1. Al1 Ir1 Ti2 (I4/m): ML-DFT-r2SCAN bare plasma frequency ω_pl 2.23 eV
2. 1L gallium selenide/nickel disilicide (111) interface: ML-r2SCAN+rVV10 unrelaxed separation energy per unit area 0.32 J/m²
3. cubic neodymium monosulfide (100)/hexagonal tungsten carbide (10-10) stack: ML-r2SCAN+rVV10 (remark: this method failed a lab check) work of separation W_sep 2.51 J/m²
4. Ag3 Cs1 Ga1 Mg1 S9 Sc3 (P1): ML-DFT-HSE06 estimated bandgap energy 2.59 eV
5. strontium germanate–CaHfxSn1−xO3 (x = 0.25) heterointerface on a (001) BiLuO3 substrate: an ML model of a dielectric-dependent hybrid + spin-orbit coupling (remark: this method failed a lab check) electron barrier from SrGeO3 into CaHf0.25Sn0.75O3 2.37 eV
6. La3Rh4Zn4 (I-43m): ML-DFT-r2SCAN bare plasma frequency ω_pl 2.44 eV
7. Cs2CuVO4 (Pmn21): ML-DFT-HSE06 estimated bandgap energy 3.72 eV
8. amorphous 51.9ZrO2·25.2B2O3·23P2O5: ML-r2SCAN+rVV10 (remark: a learned potential made the glass) E-modulus 67 GPa
9. ordered Mg0.75Zn0.25Te (I-42m): ML-HSEsol ε_s 7.8
10. O6 P1 Sn1 V1 (P2/c): ML-r2SCAN+U+rVV10 formation energy -2.28 eV/atom
11. Hg4 O1 S4 Se7 Zn8 (I4/mmm): ML-r2SCAN+rVV10 (remark: without LO-TO splitting) highest Γ-point phonon frequency 430 cm^-1
12. Mn5 N6 Y1 (C2/m), (131) surface: an ML model of the study of adsorption in HSE06+D4 (starting from r2SCAN's structures) O adsorption energy (HSE06+D4) 0.81 eV